According to ML-HSE06 + spin-orbit coupling, the Cd0.5Mg0.5S0.6875Te0.3125/InxAl1−xAs (x = 0.0625) heterojunction on GaSb(001) (remark: this method failed a lab check) has an electron barrier from the first layer into the second of 0.1 eV.

At the ML-HSE06 + spin-orbit coupling level, the AlAs/InxGa1−xAs (x = 0.9375) heterojunction on In0.3125Ga0.6875As(110) (remark: this method failed a lab check) shows an electron barrier from the first layer into the second of -0.8 eV.

At the ML-HSE06 + spin-orbit coupling level, the ZnxCd1−xS (x = 0.875)/Al0.625Ga0.375As0.5625Sb0.4375 heterojunction on GaAs0.125Sb0.875(001) (remark: this method failed a lab check) shows an electron barrier from the first layer into the second of 0.6 eV.

At the ML-HSE06 + spin-orbit coupling level, the InAs1−xPx (x = 0.125)/CdS1−xTex (x = 0.0625) heterojunction on Si0.75Ge0.25(001) (remark: this method failed a lab check) shows an electron barrier from the first layer into the second of 0.0 eV.

According to ML-HSE06 + spin-orbit coupling, the AlxGa1−xN (x = 0.5625)/InxAl1−xN (x = 0.125) heterojunction on In0.375Al0.5Ga0.125N(10−10) (remark: this method failed a lab check) has an electron barrier from the first layer into the second of 0.0 eV.

At the ML-HSE06 + spin-orbit coupling level, the Al0.625Ga0.375As0.375P0.625/GaAs1−xPx (x = 0.8125) heterojunction on GaAs(110) (remark: this method failed a lab check) shows an electron barrier from the first layer into the second of 0.0 eV.

At the ML-HSE06 + spin-orbit coupling level, the GaAs1−xSbx (x = 0.3125)/InP1−xSbx (x = 0.125) heterojunction on InP(110) (remark: this method failed a lab check) shows an electron barrier from the first layer into the second of 0.0 eV.

According to ML-HSE06 + spin-orbit coupling, In0.0625Al0.5Ga0.4375As/In0.8125Ga0.1875P on InAs0.375P0.625(001) (remark: this method failed a lab check) has an electron barrier from the first layer into the second of -0.3 eV.

According to ML-HSE06 + spin-orbit coupling, In0.625Ga0.375Sb/In0.125Al0.875Sb on GaSb(001) (remark: this method failed a lab check) has an electron barrier from the first layer into the second of 0.6 eV.

At the ML-HSE06 + spin-orbit coupling level, the InxAl1−xAs (x = 0.1875)/InxGa1−xAs (x = 0.125) heterojunction on GaAs(001) (remark: this method failed a lab check) shows an electron barrier from the first layer into the second of -0.3 eV.

At the ML-HSE06 + spin-orbit coupling level, the InxGa1−xP (x = 0.6875)/ZnSe1−xTex (x = 0.1875) heterojunction on Si0.75Ge0.25(001) (remark: this method failed a lab check) shows an electron barrier from the first layer into the second of 0.2 eV.

According to ML-HSE06 + spin-orbit coupling, In0.1875Ga0.8125As/In0.1875Al0.25Ga0.5625As0.5P0.5 on GaAs(001) (remark: this method failed a lab check) has an electron barrier from the first layer into the second of 0.5 eV.

At the ML-HSE06 + spin-orbit coupling level, the InAs/CdS1−xSex (x = 0.375) heterojunction on Zn0.125Cd0.875Se(001) (remark: this method failed a lab check) shows an electron barrier from the first layer into the second of 0.3 eV.

According to ML-HSE06 + spin-orbit coupling, AlP/In0.1875Al0.8125As0.3125P0.6875 on AlAs0.0625P0.9375(110) (remark: this method failed a lab check) has an electron barrier from the first layer into the second of 0.0 eV.

According to ML-HSE06 + spin-orbit coupling, the As1−xGex (x = 0.9375)/Si1−xGex (x = 0.125) heterojunction on Si(110) (remark: this method failed a lab check) has an electron barrier from the first layer into the second of -0.1 eV.

At the ML-HSE06 + spin-orbit coupling level, the In0.75Ga0.25As0.75Sb0.25/CdS1−xSex (x = 0.5625) heterojunction on InP(001) (remark: this method failed a lab check) shows an electron barrier from the first layer into the second of 0.0 eV.